Calculated results with some random noise added

compound; symmetry; case; theory; transition level above valence band (+2/+1) [eV]
monoclinic HfZrO₄ (hafnium zirconium oxide); Pc; hydrogen–oxygen defect pair (Hᵢ–Oᵢ), ordered arrangement of the alloy atoms; approximate hybrid DFT (HSE06); 0.9